{"compound": "junction between β-Al0.25Ga1.75O3 and β-Ga2O3 (substrate: β-Al0.25Lu1.75O3(001))", "method": "an ML model of a dielectric-dependent hybrid + spin-orbit coupling", "remark": "this method failed a lab check", "ΔEv (β-Al0.25Ga1.75O3 relative to β-Ga2O3) [eV]": 0.0}
{"compound": "junction between YInO3 and Ba0.5Pb0.5TiO3 (substrate: Ba0.5Pb0.5TiO3(001))", "method": "an ML model of a dielectric-dependent hybrid + spin-orbit coupling", "remark": "this method failed a lab check", "ΔEv (YInO3 relative to Ba0.5Pb0.5TiO3) [eV]": -0.8}
{"compound": "junction between BiScO3 and KNbO3 (substrate: LaScO3(001))", "method": "an ML model of a dielectric-dependent hybrid + spin-orbit coupling", "remark": "this method failed a lab check", "ΔEv (BiScO3 relative to KNbO3) [eV]": 0.4}
{"compound": "LaLuO3/K0.5Na0.5TaO3 on SrSnO3(001)", "method": "an ML model of a dielectric-dependent hybrid + spin-orbit coupling", "remark": "this method failed a lab check", "ΔEv (LaLuO3 relative to K0.5Na0.5TaO3) [eV]": 0.4}
{"compound": "junction between NaNbO3 and LaScO3 (substrate: BaSn0.75Ti0.25O3(001))", "method": "an ML model of a dielectric-dependent hybrid + spin-orbit coupling", "remark": "this method failed a lab check", "ΔEv (NaNbO3 relative to LaScO3) [eV]": 0.3}
{"compound": "junction between β-Al0.75In0.25GaO3 and β-AlGaO3 (substrate: β-In0.25Ga1.75O3(010))", "method": "an ML model of a dielectric-dependent hybrid + spin-orbit coupling", "remark": "this method failed a lab check", "ΔEv (β-Al0.75In0.25GaO3 relative to β-AlGaO3) [eV]": 0.0}
{"compound": "junction between PbGeO3 and SrSn0.5Ti0.5O3 (substrate: LaScO3(001))", "method": "an ML model of a dielectric-dependent hybrid + spin-orbit coupling", "remark": "this method failed a lab check", "ΔEv (PbGeO3 relative to SrSn0.5Ti0.5O3) [eV]": 1.0}
{"compound": "junction between K0.5Ag0.5NbO3 and PbZrO3 (substrate: SrSn0.5Ti0.5O3(001))", "method": "an ML model of a dielectric-dependent hybrid + spin-orbit coupling", "remark": "this method failed a lab check", "ΔEv (K0.5Ag0.5NbO3 relative to PbZrO3) [eV]": -0.5}
{"compound": "SrTiO3/Sr0.5Pb0.5Zr0.5Ti0.5O3 on KTa0.75Sb0.25O3(001)", "method": "an ML model of a dielectric-dependent hybrid + spin-orbit coupling", "remark": "this method failed a lab check", "ΔEv (SrTiO3 relative to Sr0.5Pb0.5Zr0.5Ti0.5O3) [eV]": -0.6}
{"compound": "junction between β-In0.25Ga1.75O3 and β-Al1.25Ga0.75O3 (substrate: β-Ga2O3(−201))", "method": "an ML model of a dielectric-dependent hybrid + spin-orbit coupling", "remark": "this method failed a lab check", "ΔEv (β-In0.25Ga1.75O3 relative to β-Al1.25Ga0.75O3) [eV]": 0.4}
{"compound": "KTa0.75Sb0.25O3/Sr0.5Pb0.5Hf0.5Ti0.5O3 on NaNbO3(001)", "method": "an ML model of a dielectric-dependent hybrid + spin-orbit coupling", "remark": "this method failed a lab check", "ΔEv (KTa0.75Sb0.25O3 relative to Sr0.5Pb0.5Hf0.5Ti0.5O3) [eV]": -1.6}
{"compound": "β-Al0.5In0.25Ga1.25O3/β-AlGaO3 on β-Al0.25Ga1.75O3(010)", "method": "an ML model of a dielectric-dependent hybrid + spin-orbit coupling", "remark": "this method failed a lab check", "ΔEv (β-Al0.5In0.25Ga1.25O3 relative to β-AlGaO3) [eV]": 0.1}
{"compound": "LaAl0.5Sc0.5O3/Y0.5Bi0.5Al0.25Sc0.75O3 on Ba0.5Sr0.5Zr0.25Ti0.75O3(001)", "method": "an ML model of a dielectric-dependent hybrid + spin-orbit coupling", "remark": "this method failed a lab check", "ΔEv (LaAl0.5Sc0.5O3 relative to Y0.5Bi0.5Al0.25Sc0.75O3) [eV]": -1.0}
{"compound": "β-Al0.5In0.5GaO3/β-AlGaO3 on β-Al0.75In0.25GaO3(−201)", "method": "an ML model of a dielectric-dependent hybrid + spin-orbit coupling", "remark": "this method failed a lab check", "ΔEv (β-Al0.5In0.5GaO3 relative to β-AlGaO3) [eV]": 0.6}
{"compound": "LaAl0.5Lu0.5O3/AgNbO3 on SrTiO3(001)", "method": "an ML model of a dielectric-dependent hybrid + spin-orbit coupling", "remark": "this method failed a lab check", "ΔEv (LaAl0.5Lu0.5O3 relative to AgNbO3) [eV]": -0.6}
{"compound": "junction between PbZr0.5Ti0.5O3 and KNbO3 (substrate: LaSc0.25In0.75O3(001))", "method": "an ML model of a dielectric-dependent hybrid + spin-orbit coupling", "remark": "this method failed a lab check", "ΔEv (PbZr0.5Ti0.5O3 relative to KNbO3) [eV]": 0.5}
{"compound": "junction between LaAl0.25Lu0.75O3 and LaAl0.5Sc0.5O3 (substrate: KTaO3(001))", "method": "an ML model of a dielectric-dependent hybrid + spin-orbit coupling", "remark": "this method failed a lab check", "ΔEv (LaAl0.25Lu0.75O3 relative to LaAl0.5Sc0.5O3) [eV]": 0.5}
{"compound": "KNbO3/BiScO3 on SrTiO3(001)", "method": "an ML model of a dielectric-dependent hybrid + spin-orbit coupling", "remark": "this method failed a lab check", "ΔEv (KNbO3 relative to BiScO3) [eV]": -0.9}
{"compound": "junction between PbGeO3 and SrSn0.5Ti0.5O3 (substrate: LaAlO3(001))", "method": "an ML model of a dielectric-dependent hybrid + spin-orbit coupling", "remark": "this method failed a lab check", "ΔEv (PbGeO3 relative to SrSn0.5Ti0.5O3) [eV]": 1.2}
{"compound": "junction between β-AlGaO3 and β-Al1.5In0.5O3 (substrate: β-In0.25Ga1.75O3(001))", "method": "an ML model of a dielectric-dependent hybrid + spin-orbit coupling", "remark": "this method failed a lab check", "ΔEv (β-AlGaO3 relative to β-Al1.5In0.5O3) [eV]": 0.2}
{"compound": "β-Al1.25Ga0.75O3/β-Al1.25In0.5Ga0.25O3 on β-In0.25Ga1.75O3(010)", "method": "an ML model of a dielectric-dependent hybrid + spin-orbit coupling", "remark": "this method failed a lab check", "ΔEv (β-Al1.25Ga0.75O3 relative to β-Al1.25In0.5Ga0.25O3) [eV]": 0.1}
{"compound": "LaYO3/Ba0.5Pb0.5HfO3 on PbZr0.75Sn0.25O3(001)", "method": "an ML model of a dielectric-dependent hybrid + spin-orbit coupling", "remark": "this method failed a lab check", "ΔEv (LaYO3 relative to Ba0.5Pb0.5HfO3) [eV]": -0.4}
{"compound": "β-AlIn0.5Ga0.5O3/β-AlGaO3 on β-Al0.25In0.25Ga1.5O3(010)", "method": "an ML model of a dielectric-dependent hybrid + spin-orbit coupling", "remark": "this method failed a lab check", "ΔEv (β-AlIn0.5Ga0.5O3 relative to β-AlGaO3) [eV]": -0.1}
{"compound": "junction between K0.5Na0.5Ta0.75Nb0.25O3 and SrZrO3 (substrate: SrHfO3(001))", "method": "an ML model of a dielectric-dependent hybrid + spin-orbit coupling", "remark": "this method failed a lab check", "ΔEv (K0.5Na0.5Ta0.75Nb0.25O3 relative to SrZrO3) [eV]": 0.6}